Machine-learning estimates, not calculations

Crystal & Symmetry & Case & Functional & Remark & Result \\
\hline
InGaZnO4 & P2/m & La on the In site neighboring Be on the In site (LaIn–BeIn), an ordered alloy & ML-estimated HSE06 hybrid DFT & shallow levels aren't counted & transition level above valence band (0/-1) 0.95 eV \\
monoclinic ZrO2 & P2_1/c & C interstitial neighboring Ba on the Zr site (C_{i}–Ba_{Zr}) & ML-predicted HSE06 hybrid DFT & shallow levels aren't counted & transition level above valence band (-1/-2) 3.47 eV \\
beta-Si3N4 & P63/m & P on Si's site next to Zn on Si's site & ML-predicted HSE06 hybrid DFT & shallow levels aren't counted & transition level above valence band (-3/-5) 5.77 eV \\
theta-Al2O3 & - & Li interstitial neighboring the H interstitial (Li_{i}–H_{i}) & estimated HSE06 hybrid DFT & shallow levels aren't counted & transition level above valence band (+2/0) 3.65 eV \\
diamond cubic Si & - & Co interstitial neighboring a substitutional W atom (Co_{i}–W_{Si}) & estimated HSE06 hybrid DFT & shallow levels aren't counted & transition level above valence band (+1/0) 0.94 eV \\
rutile GeO2 & P4_2/mnm & Mn interstitial neighboring S on the O site (Mn_{i}–S_{O}) & estimated HSE06 hybrid DFT & shallow levels aren't counted & transition level above valence band (+2/+1) 2.36 eV \\
tungstenite (WS2) & P6_3/mmc & Cl interstitial neighboring Ba on the W site (Cl_{i}–Ba_{W}) & ML-HSE06 hybrid DFT & shallow levels aren't counted & transition level above valence band (0/-1) 0.44 eV \\
zinc-blende SiGe & F-43m & Al on Si's site next to interstitial C, an ordered alloy & surrogate HSE06 hybrid DFT & shallow levels aren't counted & transition level above valence band (0/-1) 0.47 eV \\
wurtzite GaN & P6_3mc & Cu on the Ga site neighboring Ag on the Ga site (CuGa–AgGa) & ML-predicted HSE06 hybrid DFT & shallow levels aren't counted & transition level above valence band (-3/-4) 2.9 eV \\
zinc-blende SiC & - & Li on the Si site neighboring K on the C site (LiSi–KC) & ML-estimated HSE06 hybrid DFT & shallow levels aren't counted & transition level above valence band (+3/+2) 0.23 eV \\
rhombohedral LaAlO3 & R-3c & Hf on the Al site neighboring Ca on the La site (HfAl–CaLa) & estimated HSE06 hybrid DFT & shallow levels aren't counted & transition level above valence band (+2/+1) 0.02 eV \\
2H-MoS2 & - & Zn on the Mo site neighboring F on the S site (ZnMo–FS) & ML-estimated HSE06 hybrid DFT & shallow levels aren't counted & transition level above valence band (0/-1) 0.28 eV \\
C & Fd-3m & Ni interstitial neighboring a substitutional Al atom (Ni_{i}–Al_{C}) & surrogate HSE06 hybrid DFT & shallow levels aren't counted & transition level above valence band (0/-1) 3.54 eV \\
2H-WSe2 & - & Ta on the W site neighboring Ca on the W site (TaW–CaW) & ML-estimated HSE06 hybrid DFT & shallow levels aren't counted & transition level above valence band (-3/-4) 1.44 eV \\
monoclinic HfO2 & P2_1/c & Cr interstitial neighboring W on the Hf site (Cr_{i}–W_{Hf}) & ML-predicted HSE06 hybrid DFT & shallow levels aren't counted & transition level above valence band (+1/0) 3.75 eV \\
quartz (SiO2) & P3_221 & Ga on the Si site neighboring Fe on the Si site (GaSi–FeSi) & ML-predicted HSE06 hybrid DFT & shallow levels aren't counted & transition level above valence band (0/-1) 2.08 eV \\
HfZrO4 & Pc & Al on Hf's site next to Zn on Zr's site, an ordered alloy & ML-predicted HSE06 hybrid DFT & shallow levels aren't counted & transition level above valence band (0/-1) 1 eV \\
anatase TiO2 & I4_1/amd & H interstitial neighboring P on the Ti site (H_{i}–P_{Ti}) & surrogate HSE06 hybrid DFT & shallow levels aren't counted & transition level above valence band (+2/0) 3.44 eV \\
wurtzite BeO & P6_3mc & vacancy on the O sublattice neighboring Br on the O site (VO–BrO) & estimated HSE06 hybrid DFT & shallow levels aren't counted & transition level above valence band (+1/-1) 7.2 eV \\
rutile SnO2 & - & Ga at the Sn position paired with Re at the Sn position & estimated HSE06 hybrid DFT & shallow levels aren't counted & transition level above valence band (+2/+1) 2.09 eV \\
bixbyite In2O3 & Ia-3 & Fe interstitial neighboring Si on the In site (Fe_{i}–Si_{In}) & ML-HSE06 hybrid DFT & shallow levels aren't counted & transition level above valence band (+3/+2) 1.77 eV \\
cuprite Cu2O & - & Sb on the Cu site neighboring C on the O site (SbCu–CO) & ML-estimated HSE06 hybrid DFT & shallow levels aren't counted & transition level above valence band (+1/0) 0.78 eV \\
CaF2 & Fm-3m & Lu on Ca's site next to Sc on Ca's site & ML-predicted HSE06 hybrid DFT & shallow levels aren't counted & transition level above valence band (0/-1) 9.34 eV \\
hexagonal BN & - & Ta on the B site neighboring P on the B site (TaB–PB) & ML-predicted HSE06 hybrid DFT & shallow levels aren't counted & transition level above valence band (+1/0) 3.15 eV \\